Neural-network predictions.

Calculations on Sc2Ge2SeS4 (space group P-3m1) with ML-r2SCAN yield a m_e* of 0.6 m_0.
Calculations on hexagonal VB2(10-11) deposited on trigonal Sm2O2S(01-11) with ML-r²SCAN+rVV10 with HSE06 band edges (remark: this method failed a lab check; 4f levels left out) yield a Schottky barrier Φ_n of 1.4 eV.